Surrogate-model predictions for possibly hypothetical materials.

ML-HSE06 + SOC predicts that the Al0.8125Ga0.1875As0.125P0.875/Al0.375Ga0.625P heterojunction, pseudomorphic on GaAs(001) (remark: this method failed a lab check) has a band offset CBM(Al0.375Ga0.625P) − CBM(Al0.8125Ga0.1875As0.125P0.875) of 0.13 eV. ML-DFT (r2SCAN) predicts that Zn3GdO4 [P2_1/m] has a shear modulus G of 40.2 GPa.